Estimates, from a fitted model

# ML-estimated lattice parameter a [Å]; ML-estimated Debye temperature [K]; ML-estimated average volume per atom [Å³]; ML-estimated bulk modulus [GPa]
CaCu4Sb10Sn2 [Im-3]: 10.3 214 24.8 61
Pb0.97Zn0.03Se [Fm-3m]: 6.30 164 28.6 51
Li4BaP2 [R-3m]: 4.38 414 19.52 37
TaTi [Im-3m]: 3.25 189 17.76 140
Rb2CoNiO4 [R-3m]: 4.56 278 16.57 57
Sc6Ir7In5 [P63/mmc]: 6.9 257 18.24 160
FeGeP3S11 [R-3c]: 9.1 259 23.1 25
AgBGeTe4 [I-4]: 6.9 173 27.2 32
MnZnV4O8 [Fd-3m]: 8.7 523 10.79 170
PO [Fm-3m]: 7.6 294 16.28 14
H4W2C6Se4I5 [R-3]: 11.3 141 22.8 14
Fe2PF [R-3m]: 4.03 431 11.75 120
DyAlCo4O7 [P31c]: 7.6 441 11.58 150
Cd0.88Ni0.12S [P63mc]: 5.04 221 23.4 62
MnBi1.11Sb0.89Te4 [R-3m]: 4.27 161 30.9 32
AlFe3Sb [P63/mmc]: 4.98 330 14.58 110